Surrogate-model predictions

4H-SiC, Cl at a site normally held by C in the first coordination shell of the Sb_Si substitutional defect / ML-estimated HSE06 / energy lowering upon pairing, Cl_C(+3) + Sb_Si(+1) → Cl_C–Sb_Si(+4): -1.97 eV
monoclinic ZrO2 in P21/c, B occupying one Zr site directly beside the F_O substitutional defect / ML-predicted HSE06 / binding energy (positive if they attract) (B_Zr(0) + F_O(+1) → B_Zr–F_O(+1)): 0.5 eV
diamond cubic Si in Fd-3m, N on Si's site next to interstitial vanadium (V, which isn't a vacancy) / estimated HSE06 hybrid DFT / pair binding energy (EF = Ev + Eg/2, positive = bound): 1.91 eV
wurtzite GaN, K on Ga's site next to P on N's site / ML-estimated HSE06 / neutral-state association energy: 0.78 eV